Predictions of a model fitted to DFT (not calculations):

- TiAuGaAl in Pmmm: ML-r2SCAN meta-GGA imaginary part of the interband dielectric function at 0.75 eV 26.6
- LaYTa6Ti8 in #6: ML-r2SCAN meta-GGA imaginary part of the interband dielectric function at 0.75 eV 67